Approximate values: calculated results with some random noise added.

We consider a nearest-neighbor Mg_Ti–v_O pair in anatase O2Ti (remark: Mg_Ti–v_O(+2) is lower with its parts further apart; the host may rearrange around Mg_Ti–v_O(+2)), for which the approximate HSE06 transition level above valence band (+2/0) is about 1.0 eV.
For a nearest-neighbor Mg_Zn–N_O pair in wurtzite OZn (P63mc) (remark: the host may rearrange around Mg_Zn–N_O(+3)), the approximate r2SCAN transition level above valence band (+3/0) is about -0.85 eV.
The approximate r2SCAN data give the transition level above valence band (+1/-1) for a nearest-neighbor Ga_Al–Si_Al pair in theta-Al2O3 as 4.4 eV.
The transition level above valence band (+1/-1) for a F_i center in wurtzite GaN (remark: F_i can rearrange into a lower defect), according to approximate HSE06, is about 0.52 eV.
For a N_O center in hexagonal La2O3 (P-3m1) (remark: the host may rearrange around N_O(+2)), approximate r2SCAN gives the transition level above valence band (+2/0) as 0.85 eV.
For a nearest-neighbor N_O–v_Al pair in sapphire (Al2O3) (remark: N_O–v_Al can rearrange into a lower defect), the transition level above valence band (0/-1) expected from approximate r2SCAN is about 2.22 eV.
What does approximate PBE0 give for the transition level above valence band (0/-2) of a nearest-neighbor C_B–C_N pair in BN (F-43m) (remark: at or just beyond a band edge in HSE06)? about 6.16 eV.
